Approximate values: calculated results with some random noise added.

Method: approximate PBE0; property: complex binding energy (energy cost of separating the pair) for (N_O-Zr_La)••• from N_O•• + Zr_La•; structure: the complex formed by a substitutional zirconium impurity at the lanthanum site and a substitutional nitrogen impurity at the oxygen site (Zr_La–N_O) in A-type La₂O₃ (remark: the host may rearrange around N_O(+2)); value: about 0.43 eV.
Estimated complex binding energy (energy cost of separating the pair) for (Hf_Al-Y_Al)× from Hf_Al× + Y_Al× for the complex formed by a substitutional yttrium impurity at the aluminum site and a substitutional hafnium impurity at the aluminum site (Y_Al–Hf_Al) in alpha-Al₂O₃ (R-3c) (approximate PBE0): 0.53 eV.
Based on approximate r²SCAN, the complex binding energy (energy cost of separating the pair) for (N_P-P_In)•• from N_P× + P_In•• for the complex formed by a phosphorus-on-indium antisite and a substitutional nitrogen impurity at the phosphorus site (P_In–N_P) in zinc-blende InP (F-43m) is estimated at 0.3 eV.
Turning to the complex formed by a substitutional carbon impurity at the oxygen site and a substitutional carbon impurity at the oxygen site (C_O–C_O) in HfO₂ (Pca2₁) (remark: a level of C_O–C_O may be missing), the approximate HSE complex binding energy (energy cost of separating the pair) for (C_O-C_O)• from C_O× + C_O• amounts to 5.7 eV.
